These calculated values have been blurred a little, so none is exact

approximate HSE06 predicts that the N_C-V_C pair in 4H-SiC has a binding energy (attraction positive) for N_C(+1) + v_C(-2) → N_C–v_C(-1) of 1.93 eV.

approximate HSE06 predicts that a vacancy left by a missing O atom directly beside the S_O substitutional defect in monoclinic HfO2 (remark: a level of S_O–v_O may be missing) has a (+2/+1) level measured from the valence band maximum of 4.31 eV.